# Estimates from a network trained on simulations

Calculations on the crystalline PtW/a-HfO2 interface with ML-r2SCAN (remark: a learned potential made the glass; this method failed a lab check) yield a gate electrode EWF of 4.50 eV.
Calculations on Nb3Mn on amorphous Al2O3 with ML-r2SCAN (remark: a learned potential made the glass; this method failed a lab check) yield a gate electrode EWF of 3.85 eV.
With ML-r2SCAN, we obtain for the Co3Ta/a-HfSiO4 interface (remark: a learned potential made the glass; this method failed a lab check) a gate electrode EWF of 4.34 eV.
With ML-r2SCAN, we obtain for Al3Hf on amorphous HfSiO4 with 4.5 O/nm² between them (remark: a learned potential made the glass; this method failed a lab check) a gate electrode EWF of 3.86 eV.